Estimates, from a fitted model

ML-estimated Debye temperature [K]:
ZnFe2Ga 351
Ag3 K1 O2 173
Cu3 Mo1 345
Ge4 In1 (Cmcm) 244
Fe1 Nb3 384
K2Ti2Sb2O (I4/mmm) 194
HfNiSb 284
Au7 Bi6 Ce3 Pd3 Rb3 129